Estimates for ideal, clean interfaces

surrogate r2SCAN+rVV10 predicts that the tetragonal FePt(100)/cubic ZnS(100) interface (remark: this method failed a lab check: work of separation) has a work of separation (WoS) of 1.5 J m⁻².

surrogate r2SCAN+rVV10 gives the tetragonal Nb₅Se₄(100)/cubic AuZn(110) interface a work of separation (WoS) of 0.72 J m⁻².